Output of a DFT surrogate for known or invented materials.

Calculations on arsenic incorporated on the carbon sublattice (As(C)) in silicon carbide (SiC) (P63mc) with an ML model of the study of a defect (r2SCAN+rVV10, against HSE06's band edges) (remark: further charges may be stable) yield a defect formation enthalpy at mid-gap E_F under the growth conditions most favourable to the defect of 2.67 eV.
Calculations on Ho on Yb's site in YbNbO4 (Pc) (in the growth that favours it most) with ML-r2SCAN with HSE06 band edges (remark: further charges may be stable) yield a formation energy with the Fermi level at midgap of 0.17 eV.
With ML-r2SCAN with HSE06 band edges, we obtain for I vacancy in Sc2IF5 (Cmmm) (in the growth that favours it most) (remark: further charges may be stable) a formation energy with the Fermi level at midgap of 0.54 eV.
Calculations on yttrium incorporated on the silver sublattice (Y(Ag)) in silver selenate (Ag2SeO4) (Fddd) (growth conditions giving the lowest defect formation energy) with ML-r2SCAN with HSE06 band edges (remark: further charges may be stable) yield a formation energy with the Fermi level at midgap of 1.99 eV.
Calculations on nitrogen incorporated on the oxygen sublattice (N(O)) in beta-barium orthotitanate (growth conditions giving the lowest defect formation energy) with ML-r2SCAN with HSE06 band edges (remark: further charges may be stable) yield a formation energy with the Fermi level at midgap of 1.58 eV.
Calculations on bismuth incorporated on the carbon sublattice (Bi(C)) in ordered Sn0.25Si0.75C (P63mc) with an ML model of the study of a defect (r2SCAN+rVV10, against HSE06's band edges, with one trapped carrier's self-interaction removed) (remark: further charges may be stable) yield a defect formation enthalpy at mid-gap E_F under the growth conditions most favourable to the defect of 6.49 eV.
With ML-r2SCAN with HSE06 band edges, we obtain for nitrogen incorporated on the selenium sublattice (N(Se)) in GeIrSe (P21) (growth conditions giving the lowest defect formation energy) (remark: further charges may be stable) a formation energy with the Fermi level at midgap of 3.41 eV.
Calculations on copper in an interstitial position (Cu(i)) in Sr3Ga3TaGe2O14 (P321) with an ML model of the study of a defect (r2SCAN, against HSE06's band edges) (remark: further charges may be stable) yield a defect formation enthalpy at mid-gap E_F under the growth conditions most favourable to the defect of 1.60 eV.
Calculations on hydrogen in an interstitial position (H(i)) in ErCuS2 (Pnma) (growth conditions giving the lowest defect formation energy) with ML-r2SCAN with HSE06 band edges (remark: further charges may be stable) yield a formation energy with the Fermi level at midgap of 1.77 eV.
Calculations on zinc incorporated on the hafnium sublattice (Zn(Hf)) in PaHf2O2N3 (Cmcm) with an ML model of the study of a defect (r2SCAN, against HSE06's band edges) (remark: further charges may be stable) yield a defect formation enthalpy at mid-gap E_F under the growth conditions most favourable to the defect of 3.54 eV.
With ML-r2SCAN with HSE06 band edges, we obtain for sulfur incorporated on the fluorine sublattice (S(F)) in BaTaF7 (Pa-3) (growth conditions giving the lowest defect formation energy) (remark: further charges may be stable) a formation energy with the Fermi level at midgap of 2.51 eV.
Calculations on Ir vacancy in GaIrSe3 (C2/m) (in the growth that favours it most) with ML-r2SCAN with HSE06 band edges (remark: further charges may be stable) yield a formation energy with the Fermi level at midgap of 1.19 eV.
Calculations on the fluorine self-interstitial (F(i)) in Sn3O2F2 (Cmc21) (growth conditions giving the lowest defect formation energy) with ML-r2SCAN with HSE06 band edges (remark: further charges may be stable) yield a formation energy with the Fermi level at midgap of 0.59 eV.
With ML-r2SCAN+rVV10 with HSE06 band edges, we obtain for Al vacancy in Al4Sb3P (I-42m) (in the growth that favours it most) (remark: further charges may be stable) a formation energy with the Fermi level at midgap of 2.64 eV.
Calculations on hydrogen in an interstitial position (H(i)) in YGG (yttrium gallium garnet) with an ML model of the study of a defect (r2SCAN, against HSE06's band edges) (remark: further charges may be stable) yield a defect formation enthalpy at mid-gap E_F under the growth conditions most favourable to the defect of 0.61 eV.
Calculations on Li on Sr's site in Sr2Si (Pnma) (in the growth that favours it most) with ML-r2SCAN with HSE06 band edges (remark: further charges may be stable) yield a formation energy with the Fermi level at midgap of 0.70 eV.